Estimates for ideal, clean interfaces

Within ML-predicted r²SCAN+rVV10, Fddd TiSi2(111) on Pnma Sn2S3(001) (remark: this method failed a lab check: work of separation) is found to have a work of separation of 0.6 J/m².
a film of TiGa₃(112) [I4/mmm] on Cu₃VS₄(110) [P4̄3m] was studied in ML-predicted r²SCAN+rVV10 (remark: this method failed a lab check: work of separation), where its work of separation equals 1.28 J/m².